Estimated by a model fitted to DFT

Compound	Symmetry	System	Method	Result
BN	#216	Hf-As pair (Hf_{B}–As_{B})	ML-predicted DFT-HSE06	association energy for (As_{B}-Hf_{B})⁺ formed from As_{B}⁰ + Hf_{B}⁺ (isolated defects minus complex) 0.62 eV
quartz-type GeO₂	-	Y-C pair (Y_{Ge}–C_{O})	ML-estimated DFT-HSE06	association energy for neutral pair from neutral constituents (isolated defects minus complex) 2.06 eV